{"compound": "CaO7Pb2Ra3V", "space_group": "#166", "method": "ML-DFT (r2SCAN)", "static relative permittivity": 22}
{"compound": "Hg3Zr2(211)", "space_group": "#139", "method": "ML-DFT (r2SCAN)", "surface energy per unit area [J/m^2]": 1.1}